These calculated values have been blurred a little, so none is exact

We ran approximate HSE06 on the Si_Ga-V_As complex in zinc-blende GaAs (remark: Si_Ga–v_As can rearrange into a lower defect; v_As can rearrange into a lower defect) and found that its E_B (neutral) is 0.76 eV.
When the B_Si-Zn_Si pair in silicon is calculated with approximate HSE06, the binding energy (attraction positive) for B_Si(-1) + Zn_Si(+1) → B_Si–Zn_Si(0) is 0.35 eV.
When sulfur in place of one oxygen atom next to silicon at a hafnium site in monoclinic HfO2 is calculated with approximate HSE06 (remark: S_O–Si_Hf(+4) has rearranged away from the named sites; a level of S_O–Si_Hf may be missing), the stabilization energy of the pair in S_O(+4) + Si_Hf(0) → S_O–Si_Hf(+4) is 3.18 eV.
When Sc at a site normally held by Ga immediately neighbouring the N_i defect in wurtzite GaN is calculated with approximate HSE06, the binding energy (positive if they attract) (Sc_Ga(0) + N_i(-1) → Sc_Ga–N_i(-1)) is 1.26 eV.
When an oxygen atom at an interstitial site beside interstitial hydrogen in β-Ga2O3 is calculated with approximate HSE06, the binding energy of the -1 complex is 1.49 eV.